# Approximate values from a learned model for possibly hypothetical materials (not simulated directly)

| formula | space group | system | method | remark | result |
|---|---|---|---|---|---|
| Pt(110)/single-layer antimonene junction | - | - | ML-r2SCAN+rVV10 with HSE06 band edges | this method failed a lab check | electron barrier 1.0 eV |
| Mo3Se4S2 | P3m1 | - | ML-HSE06 | - | electronic permittivity 12 |
| VZn5O2F9 | Immm | (011)-oriented surface | an ML model of the study of adsorption in HSE06+D4 (starting from r2SCAN's structures) | - | adsorption energy of CO by HSE06+D4 -0.6 eV |
| a-B20Co12Fe66Y2 | - | - | ML-r2SCAN | a learned potential made the glass | formation energy 0.0 eV/atom |
| a-Y0.8Sc0.2O1.5/4H-SiC interface | - | - | ML-r2SCAN with hybrid band edges | a learned potential made the glass; this method failed a lab check | electron barrier 0.0 eV |
| Cu4ZnO3 | P2_12_12_1 | - | ML-HSE06 | - | estimated band gap 1.6 eV |
| ZrNi3 | Pm-3m | - | ML-r2SCAN | - | energy of formation -0.4 eV/atom |
| Ni7FeSi4S16 | P-1 | - | ML-HSE06 | - | electronic permittivity 7.4 |